{"compound": "NpSc3CdSO7", "space_group": "No. 163", "method": "ML-r2SCAN", "shear modulus [GPa]": 54}
{"compound": "Cs2CdGeTe4", "space_group": "No. 121", "method": "ML-r2SCAN+rVV10, quasi-harmonic to first order", "mean linear thermal expansion at 300 K by r2SCAN [10⁻⁶/K]": 22}
{"compound": "Tb2Co(SO4)2(TeO3)2", "space_group": "P-1", "method": "ML-HSE06", "electronic permittivity": 3.1}
{"compound": "Ta2FeGe6", "space_group": "Immm", "method": "ML-HSE06", "predicted band gap [eV]": 0.0}
{"compound": "Zn2CdO2Cl2", "space_group": "No. 15", "system": "(110) face, from the bulk band edges", "method": "ML-r2SCAN+rVV10", "ionization energy [eV]": 7.3}
{"compound": "glassy MgO–Ta2O5 (67.5 mol% MgO, 32.5 mol% Ta2O5)", "method": "ML-r2SCAN+rVV10", "remark": "a learned potential made the glass", "Young's modulus [GPa]": 112}
{"compound": "Au(111) on Zr-ended Zr2SnC(0001) (211 MAX structure)", "method": "ML-r2SCAN+rVV10", "remark": "this method failed a lab check", "work of separation [J/m²]": 4.2}
{"compound": "Si15As16P2S15", "space_group": "No. 1", "system": "H_i center", "method": "an ML model of the study of a defect (r2SCAN, against HSE06's band edges)", "remark": "further charges may be stable", "defect's formation energy in mid-gap, under the growth that favours it [eV]": 1.1}
{"compound": "Mn8H20F6N4O6SbRh2", "space_group": "No. 2", "method": "ML-r2SCAN+rVV10", "hole mass [m_e]": 13}
{"compound": "GeNb2O7", "space_group": "No. 5", "method": "an ML model of an optimally tuned hybrid with spin-orbit coupling", "predicted band gap [eV]": 4.5}
{"compound": "Zn2VP3", "space_group": "No. 36", "system": "v_P center", "method": "ML-DD-RSH-CAM", "remark": "further charges may be stable", "transition level above valence band (+1/0) [eV]": 0.5}
{"compound": "Ti2FeAl", "space_group": "No. 123", "system": "(113) face", "method": "ML-PBEsol", "work function [eV]": 4.1}
{"compound": "LaZn4/c-BN (110) metal-semiconductor junction", "method": "ML-r2SCAN with HSE06 band edges", "remark": "this method failed a lab check", "electron barrier [eV]": 2.3}
{"compound": "La3In on CdSe(0001)", "method": "ML-r2SCAN", "interface energy [J/m²]": -2.9}
{"compound": "Ir(001) on Ga2O3(01−12) (corundum structure)", "method": "ML-r2SCAN+rVV10", "remark": "this method failed a lab check", "work of separation [J/m²]": 2.1}
{"compound": "Pt2SnVSe6", "space_group": "No. 1", "method": "ML-r2SCAN+rVV10", "plasma frequency [eV]": 1.3}
{"compound": "Bi8SeS7Cl8", "space_group": "No. 186", "method": "ML-r2SCAN+rVV10", "remark": "without LO-TO splitting", "top optical phonon [cm-1]": 316}
{"compound": "Re2Ir", "space_group": "No. 194", "system": "(0001) face", "method": "ML-PBEsol", "surface energy [J/m2]": 3.1}
{"compound": "Ca6N5", "space_group": "No. 12", "system": "(131) face", "method": "ML-r2SCAN", "work function [eV]": 2.8}
{"compound": "A15 wolfram", "system": "single barium impurity atom", "method": "ML-r2SCAN", "heat of solution from its element [eV]": 7.4}
{"compound": "P42/mnm TiO2(100) on Fm-3m LuN(100)", "method": "ML-r2SCAN+rVV10 with HSE06 band edges", "valence offset (film less substrate) [eV]": -2.9}
{"compound": "Y3InCu4Bi4S15", "space_group": "No. 194", "system": "(20-21) face, from the bulk band edges", "method": "ML-r2SCAN", "ionization energy [eV]": 5.3}
{"compound": "AgSeO4", "space_group": "P-1", "method": "ML-r2SCAN", "mean electron mass [m_e]": 4}
{"compound": "Zr6Fe8HgSb4As8", "space_group": "No. 121", "method": "ML-r2SCAN", "shear modulus [GPa]": 54}
{"compound": "ordered Y3Mg1.5Zn1.5AsS10", "space_group": "No. 6", "system": "at a temperature of 300 K", "method": "ML-r2SCAN", "isotopically pure lattice thermal conductivity [W/(m K)]": 1.5}
{"compound": "TiPd5Se", "space_group": "No. 123", "method": "ML-vdW-DF3-opt2", "energy of formation [eV/atom]": -0.5}
{"compound": "Pt3Cu2GeSi3", "space_group": "No. 59", "system": "(021) face", "method": "ML-r2SCAN", "work function [eV]": 4.8}
{"compound": "glassy Si0.78Al0.22O1.42N0.31", "method": "ML-r2SCAN with HSE06's shift", "remark": "a learned potential made the glass; this method failed a lab check", "predicted Tauc gap [eV]": 6.0}
{"compound": "NiSnS3", "space_group": "No. 161", "method": "ML-HSE06, on the structure from r2SCAN+U", "electronic permittivity": 9}
{"compound": "KLi2YP2", "space_group": "No. 164", "system": "V_Li center", "method": "ML-r2SCAN+rVV10 with HSE06 band edges", "remark": "further charges may be stable", "transition level above valence band (+1/0) [eV]": 0.0}
{"compound": "Gd7Pt2Te2", "space_group": "Imm2", "method": "ML-r2SCAN", "predicted band gap [eV]": 0.0}
{"compound": "GdWN3", "space_group": "C2/c", "method": "ML-r2SCAN", "remark": "without LO-TO splitting", "top optical phonon [cm-1]": 1025}